Estimated by a model fitted to DFT

* monoclinic HfO2, W-Mn pair (W_Hf–Mn_Hf): ML-HSE06 hybrid DFT (remark: shallow levels aren't counted) (+2/+1) thermodynamic transition level above the valence band edge 1.37 eV
* 4H-SiC [#186], vanadium dopant on a Si site complexed with an As dopant on a C site: ML-predicted HSE06 hybrid DFT (remark: shallow levels aren't counted) (+2/+1) thermodynamic transition level above the valence band edge 0.66 eV